Formula & Theory & Remark & Result \\
\hline
AgTaO3/PbTiO3 on KNbO3(001) & an ML model of a dielectric-dependent hybrid + spin-orbit coupling & this method failed a lab check & valence-band offset (AgTaO3 minus PbTiO3) -0.54 eV \\
Ba0.5Sr0.5Ti0.5Ge0.5O3/AgTaO3 on SrTiO3(001) & an ML model of a dielectric-dependent hybrid + spin-orbit coupling & this method failed a lab check & valence-band offset (Ba0.5Sr0.5Ti0.5Ge0.5O3 minus AgTaO3) -0.50 eV \\
KTaxSb1−xO3 (x = 0.5)/LaGaO3 interface, pseudomorphic on PrScO3(001) & an ML model of a dielectric-dependent hybrid + spin-orbit coupling & this method failed a lab check & valence-band offset (KTa0.5Sb0.5O3 minus LaGaO3) -0.34 eV \\
β-Al0.5Ga1.5O3/β-Al0.75In0.25GaO3 on β-Al1.5Ga0.5O3(−201) & an ML model of a dielectric-dependent hybrid + spin-orbit coupling & this method failed a lab check & valence-band offset (β-Al0.5Ga1.5O3 minus β-Al0.75In0.25GaO3) -0.16 eV \\